ordered GaSb$_{0.75}$As$_{0.25}$ [I$\bar{4}$2m], Si-on-Ga substitution / ML-hybrid DFT (HSE06) (remark: further charges may be stable) / ε(+/0) − E$_{v}$: 0.9 eV
Mg$_{5}$Pa$_{2}$PtRh$_{6}$ [I4/mmm] / ML-DFT (r2SCAN) / resistivity ρ at 300 K: 16 μΩ-cm
a-Sc$_{21.8}$Nb$_{9.1}$Bi$_{5.5}$O$_{63.6}$ / ML-r2SCAN with HSE06's shift (remark: a learned potential made the glass; this method failed a lab check) / predicted Tauc bandgap E$_{g}$: 4.1 eV
Ru [P63/mmc], dilute Sn solute / ML-DFT (r2SCAN) / enthalpy of dissolution of the solute from its elemental form: 0.8 eV
AgGaS$_{2}$ [I$\bar{4}$2d], Ag vacancy / ML-hybrid DFT (HSE06) (remark: further charges may be stable) / ε(0/-) − E$_{v}$: 0.1 eV
Hf$_{2}$N$_{4}$Si [Fd$\bar{3}$m] / ML-DFT-PBEsol / bulk modulus B: 245 GPa
F$_{8}$Fe$_{3}$Pd [R$\bar{3}$], (10$\bar{1}$7) face / ML-r2SCAN+U / ionization potential (IP): 5.9 eV
Y2Pd5Au [Pbam], (100) surface / ML-RPBE / energy of oxygen adsorption with the revised Perdew–Burke–Ernzerhof (RPBE) functional: 0.0 eV
BiFTe [R$\bar{3}$m] / ML-DFT (r2SCAN) / predicted bandgap: 1.2 eV
GaO$_{4}$Ti [P2$_{1}$/c] / ML-DFT (r2SCAN) / formation energy per atom: -2.4 eV atom⁻¹
AuGe$_{4}$La$_{2}$Ni$_{3}$ [P$\bar{4}$m2] / ML-DFT (r2SCAN) / plasma energy ħω_p: 4.5 eV
MgO$_{6}$Ra$_{2}$W [Fm$\bar{3}$m] / ML-hybrid DFT (HSE06) / predicted bandgap: 4.4 eV
R-3 CaMgC2O6(10-14) on P-4m2 AlInAs2(100) [zincblende (110)] / ML-r2SCAN+rVV10 with HSE06 band edges / valence band discontinuity ΔE$_{v}$ (positive if higher in CaMgC$_{2}$O$_{6}$): -3.8 eV
Ag$_{3}$GePSe$_{3}$ [Cc] / ML-DFT (r2SCAN) / shear modulus G: 15 GPa
AgCd2InSe4 [I-42m], Sn on In's site / ML-hybrid DFT (HSE06) (remark: further charges may be stable) / ε(+/0) − E$_{v}$: 1.2 eV
Cd$_{2}$O$_{5}$Sn$_{2}$ [Pbam] / ML-r2SCAN+U and HSE06 / electronic dielectric constant: 5.0